Machine-learning estimates, not calculations

1. rhombohedral LaCuO3(01-12) on a cubic TbHg(100) substrate: estimated r2SCAN+rVV10 separation work 7.06 J m-2
2. hexagonal LiPd(0001) on a fcc copper(111) substrate: estimated r2SCAN+rVV10 separation work 3.03 J m-2
3. pyrochlore bismuth iridate (100) on a tetragonal potassium tetrafluoroaluminate (001) substrate: estimated r2SCAN+rVV10 (remark: this method failed a lab check: work of separation) separation work 0.8 J m-2
4. cubic praseodymium hexaboride (111) on a monoclinic ScAl3N4(010) [wurtzite (11-20)] substrate: estimated r2SCAN+rVV10 (remark: this method failed a lab check: work of separation) separation work 1.65 J m-2
5. orthorhombic Ru4Si3(010) on a tantalum nitride (10-10) [P-62m] substrate: estimated r2SCAN+rVV10 separation work 3.74 J m-2
6. α-Pa(110) on a cubic cobalt disilicide (111) substrate: estimated r2SCAN+rVV10 separation work 3.89 J m-2
7. cubic LaZn(110) on a hexagonal Pt2Ge(10-10) substrate: estimated r2SCAN+rVV10 separation work 3.4 J m-2
8. hexagonal ruthenium(10-10) on a hexagonal BaAg5(11-21) substrate: estimated r2SCAN+rVV10 separation work 2.72 J m-2